Predictions of a model fitted to DFT for materials that may not exist (not simulated directly):

When Mg₂Ag₃Zn in P4/m is calculated with ML-r²SCAN, the reflectance at 633 nm is 69.1 %.
When BaSr₄Ca₂Mg₃Ag₈ in P-42₁m is calculated with ML-r²SCAN, the reflectance at 633 nm is 71.0 %.
When Rb₃Mn₂O₈ in R-3m is calculated with ML-r2SCAN+U, the reflectance at 633 nm is 15.7 %.
When Y₃Ir₂Ga in P4/mmm is calculated with ML-r²SCAN, the reflectance at 633 nm is 57.4 %.